Surrogate-model predictions

monoclinic HfO2 [P21/c], C at the O position complexed with Ag at the Hf position (CO–AgHf); ML-HSE06 (remark: shallow levels aren't counted); transition level above valence band (0/-1) 3.67 eV
MgO [Fm-3m], Cd on Mg's site next to In on Mg's site; surrogate HSE06 (remark: shallow levels aren't counted); transition level above valence band (+1/0) 5.94 eV
4H-SiC, vacancy-assisted diffusion of substitutional Fe on Si sites, 1+ charge state; surrogate r2SCAN; migration barrier 4.89 eV
β-Ga2O3 [C2/m], Se at the O position complexed with Al at the Ga position (SeO–AlGa); ML-HSE06 (remark: shallow levels aren't counted); transition level above valence band (+4/+2) 0.73 eV